Task: estimate the ML-r²SCAN with HSE06 band edges result for a magnesium antisite on the gallium site in orthorhombic Ga2Mg2O5 (Ima2) (growth conditions most conducive to defect formation) (remark: further charges may be stable).
Answer: formation energy with the Fermi level at midgap 0.18 eV